Provenance: each value below was estimated by a machine-learned model emulating the named method, and none was calculated or measured. Some random noise has been added.

Checked the ML-estimated HSE06 pairing energy (neutral pair from neutral constituents, positive = bound) for Ni on Ti's site next to Sb on O's site in anatase TiO2 (I41/amd) and got about 4.01 eV.
The ML-estimated HSE06 result for the pair binding energy for neutral defects (positive if bound) of an oxygen vacancy defect neighboring interstitial scandium (Vac_O–Sc_i) in alpha-quartz silicon dioxide (P3_221) is 2.2 eV.
Question: For the Nᵢ–Ruᵢ center in Si-I, what is the binding energy (positive if they attract) (between neutral defects) in ML-estimated HSE06? Answer: 1.63 eV.
According to ML-estimated HSE06, the binding energy (positive if they attract) (between neutral defects) for a complex of a W atom occupying a Ga lattice site and an Ag atom occupying a Ga lattice site (W_Ga–Ag_Ga) in wurtzite GaN (No. 186) equals about 1.6 eV.
With ML-estimated HSE06, the E_bind for neutral defects (positive means attraction) for a germanium–vacancy defect pair (Ge_N–V_O) in orthorhombic Si2N2O (Cmc21, No. 36) is about 2.59 eV.
ML-estimated r2SCAN+rVV10 | the Co(0001)/WSi2(001) stack with 6.5e14 Ti atoms per square centimetre between the layers (remark: this method has passed no lab check, and failed one on pairs that react) | relaxed adhesion energy (work per area to split the interface, minimized over which surface keeps the impurity) | 3.9 J/m²
With the ML-estimated HSE06 functional, the binding energy (positive if they attract) (between neutral defects) for Al in an interstitial position paired with Ru in an interstitial position in Cu2O (Pn-3m) works out to 2.35 eV.
Using ML-estimated HSE06, we find that the binding energy (positive if they attract) (between neutral defects) for the Zr_i–Ni_i center in diamond cubic Si is about 1.2 eV.
Next is one C atom in an interstitial position attached to the P2V cluster in diamond cubic silicon (Fd-3m, No. 227), where ML-estimated HSE06 puts the attachment energy (one extra neutral interstitial joining a neutral cluster, positive if bound) at 3.4 eV.
For the solute segregation energy (energy with the dopant at its preferred interface site less that with it in the semiconductor) for the Mo_i defect at the alpha-FeSi2 (tetragonal)/Si(001) interface (remark: an idealized interface), the ML-estimated r²SCAN value is -2.20 eV.
[ML-estimated r²SCAN] The minimum segregation energy (interface minus semiconductor interior, at the most favourable site) for one Mg atom in place of a host Si atom at the interface of TiSe on Si(001) (remark: an idealized interface) is -2.8 eV.
System: interstitial Ru at the Pd (fcc)/SiGe(110) interface (remark: an idealized interface); functional: ML-estimated r²SCAN; interfacial segregation energy: -2.67 eV.
Within the ML-estimated HSE06 approximation, the binding energy (positive if they attract) (between neutral defects) for the Mnᵢ–Auᵢ center in α-Ge takes the value 1.05 eV.
Here the E_b (positive = bound) for neutral defects for an interstitial Na atom paired with a substitutional P impurity at the Sb site in GaSb is given by ML-estimated HSE06 as 0.4 eV.
Method: ML-estimated r²SCAN; property: relaxed separation energy per unit area; structure: the Al(001)/corundum-structured Al2O3(0001) boundary decorated with 1.2e15 atoms/cm² of S (remark: not checked against measurements); value: 0.9 J/m².
In ML-estimated HSE06, the binding energy of the added interstitial associated with an interstitial Nb atom attached to the AsV complex in diamond cubic Si (Fd-3m) (remark: all defects neutral) is about 3.04 eV.
The E_b for neutral defects (isolated defects minus complex) for a V_Ge-Sn_Ge pair in zinc-blende SiGe (compositionally ordered alloy), according to ML-estimated HSE06, is 1.0 eV.
